| Compound | Symmetry | Case | Functional | Defect formation enthalpy ΔH<sub>f</sub> [eV] |
|---|---|---|---|---|
| CuAl<sub>3</sub>O<sub>5</sub> | Cc | neutral point defect V<sub>O</sub>, O-rich | ML-DFT (r2SCAN) | 5.54 |
| PdS2 | P-1 | neutral Pd vacancy, Pd-rich | ML-r2SCAN+rVV10 | 1.68 |
| double perovskite Sr<sub>2</sub>CaUO<sub>6</sub> | - | neutral point defect V<sub>O</sub>, O-rich | ML-r2SCANh | 5.20 |
| Ba<sub>3</sub>Al<sub>2</sub>Ir<sub>2</sub> | Immm | neutral point defect V<sub>Ir</sub>, Ir-rich | ML-DFT (r2SCAN) | 1.60 |
| CaCo2As2 | I4/mmm | neutral As vacancy, As-rich | ML-DFT (r2SCAN) | 2.82 |
| K<sub>2</sub>Sr<sub>14</sub>Sn<sub>3</sub>Te<sub>9</sub> | R3 | neutral point defect V<sub>Te</sub>, Te-rich | ML-r2SCAN+rVV10 | 4.56 |
| CaCo3O4 | Pm-3n | neutral O vacancy, O-rich | ML-DFT (r2SCAN) | 4.37 |
| WTiIr<sub>2</sub> | Cmcm | neutral point defect V<sub>Ti</sub>, Ti-rich | ML-DFT (r2SCAN) | 3.76 |
| Y<sub>3</sub>SnN | P4/mbm | neutral point defect V<sub>N</sub>, N-rich | ML-DFT (r2SCAN) | 4.04 |
| Zr<sub>2</sub>ZnS | P6<sub>3</sub>/mmc | neutral point defect V<sub>Zn</sub>, Zn-rich | ML-DFT (r2SCAN) | 1.79 |
| Ca<sub>3</sub>In<sub>2</sub>MoC<sub>3</sub>N | P6<sub>3</sub>/m | neutral point defect V<sub>Mo</sub>, Mo-rich | ML-DFT (r2SCAN) | 4.12 |
| Se<sub>4</sub>O<sub>7</sub> | P2<sub>1</sub> | neutral point defect V<sub>O</sub>, O-rich | ML-DFT (r2SCAN) | 1.34 |